Surrogate-model predictions for real and hypothetical materials (not calculations):

Compound	Theory	Remark	Result
C(110) [Fd3̄m]/Ba₃P₂O₈(0001) [R3̄m] interface	ML-r2SCAN+rVV10 with HSE06 band edges	-	valence band offset Ev(C) − Ev(Ba₃P₂O₈) -0.86 eV
PrScO₃(100) [Pnma]/InVO₄(011) [Cmcm] interface	ML-r2SCAN+rVV10 with HSE06 band edges	4f levels left out	valence band offset Ev(PrScO₃) − Ev(InVO₄) 0.84 eV
CrN(100) [Fm3̄m]/Cu₂SiS₃(010) [Cc] interface	ML-r2SCAN+rVV10 with HSE06 band edges	-	valence band offset Ev(CrN) − Ev(Cu₂SiS₃) -0.14 eV
NaI(100) [Fm3̄m]/CdTe(110) [F4̄3m] interface	ML-r2SCAN+rVV10 with HSE06 band edges	-	valence band offset Ev(NaI) − Ev(CdTe) -1.16 eV
P42/mnm MgF2(110) on Fm-3m KF(100)	ML-r2SCAN+rVV10 with HSE06 band edges	-	valence band offset Ev(MgF₂) − Ev(KF) -1.35 eV
KMgH₃(110) [Pm3̄m]/Ca₃BiN(100) [Pm3̄m] interface, fit 2	ML-r2SCAN+rVV10 with HSE06 band edges	-	valence band offset Ev(KMgH₃) − Ev(Ca₃BiN) -3.15 eV
Fm-3m CaS(100) on F-43m SiC(110)	ML-r2SCAN+rVV10 with HSE06 band edges	-	valence band offset Ev(CaS) − Ev(SiC) -0.67 eV
K₂SiF₆(111) [Fm3̄m]/ZrO₂(111) [Fm3̄m] interface	ML-r2SCAN+rVV10 with HSE06 band edges	-	valence band offset Ev(K₂SiF₆) − Ev(ZrO₂) -2.21 eV
GeS(100) [Pnma]/GeTe(112̄0) [R3m] interface	ML-r2SCAN+rVV10 with HSE06 band edges	-	valence band offset Ev(GeS) − Ev(GeTe) -0.37 eV
CdCl₂(0001) [R3̄m]/AgCl(100) [Fm3̄m] interface	ML-r2SCAN+rVV10 with HSE06 band edges	-	valence band offset Ev(CdCl₂) − Ev(AgCl) -3.05 eV
CaS(100) [Fm3̄m]/XeF₄(102̄) [P2₁/c] interface	ML-r2SCAN+rVV10 with HSE06 band edges	-	valence band offset Ev(CaS) − Ev(XeF₄) 2.21 eV
AgInSe₂(101) [I4̄2d]/Ta₃N₅(110) [Cmcm] interface	ML-r2SCAN+rVV10 with HSE06 band edges	-	valence band offset Ev(AgInSe₂) − Ev(Ta₃N₅) 0.85 eV